Values estimated by a neural network.

We ran ML-r2SCAN with HSE06 band edges on the selenium vacancy in cubic ZnRh2Se4 (space group Fd-3m) (in the growth environment that most promotes this defect) (remark: further charges may be stable) and found that its E_form (EF at midgap) is 1.9 eV.
We ran ML-r2SCAN+rVV10 with HSE06 band edges on a neodymium-on-calcium substitution in trigonal calcium monotelluride (space group P3) (in the growth environment that most promotes this defect) (remark: further charges may be stable) and found that its E_form (EF at midgap) is -0.3 eV.
When a lithium-on-cadmium substitution in monoclinic CdAl4O7 (space group C2/c) is calculated with an ML model of the study of a defect (r2SCAN, against HSE06's band edges, with one trapped carrier's self-interaction removed) (remark: further charges may be stable), the mid-gap defect formation energy in the most favourable chemical-potential limit is 1.1 eV.
When a nitrogen-on-oxygen substitution in hexagonal BaCu(BO3)F (space group P-6) (in the growth environment that most promotes this defect) is calculated with ML-r2SCAN with HSE06 band edges (remark: further charges may be stable), the E_form (EF at midgap) is 3.1 eV.
When an iridium-on-zirconium substitution in monoclinic Mg4ZrAl2N6 (space group Pc) is calculated with an ML model of the study of a defect (r2SCAN, against HSE06's band edges) (remark: further charges may be stable), the mid-gap defect formation energy in the most favourable chemical-potential limit is 3.8 eV.
When a vanadium-on-aluminum substitution in monoclinic aluminum(III) oxide (space group C2/m) (in the growth environment that most promotes this defect) is calculated with ML-r2SCAN with HSE06 band edges (remark: further charges may be stable), the E_form (EF at midgap) is 0.5 eV.
When the oxygen vacancy in cubic barium calcium tungsten oxide (space group Fm-3m) (in the growth environment that most promotes this defect) is calculated with ML-r2SCAN with HSE06 band edges (remark: further charges may be stable), the E_form (EF at midgap) is -1.4 eV.
When a nitrogen-on-oxygen substitution in orthorhombic distrontium iridium tetroxide (space group Fddd) (in the growth environment that most promotes this defect) is calculated with ML-r2SCAN with HSE06 band edges (remark: further charges may be stable), the E_form (EF at midgap) is 2.7 eV.
We ran ML-r2SCAN with HSE06 band edges on a lithium-on-magnesium substitution in rhombohedral magnesium orthovanadate (space group R-3m) (in the growth environment that most promotes this defect) (remark: further charges may be stable) and found that its E_form (EF at midgap) is 0.8 eV.
We ran ML-r2SCAN with HSE06 band edges on interstitial fluorine in tetragonal Li2YNpF8 (space group I-4) (in the growth environment that most promotes this defect) (remark: further charges may be stable) and found that its E_form (EF at midgap) is -0.1 eV.
When the gallium vacancy in trigonal LiGaSi5Te3As8 (space group P31m) (in the growth environment that most promotes this defect) is calculated with ML-r2SCAN with HSE06 band edges (remark: further charges may be stable), the E_form (EF at midgap) is 1.5 eV.
When magnesium in an interstitial position in tetragonal In4SnSe4 (space group I-4) is calculated with an ML model of the study of a defect (r2SCAN+rVV10, against HSE06's band edges) (remark: further charges may be stable), the mid-gap defect formation energy in the most favourable chemical-potential limit is 0.6 eV.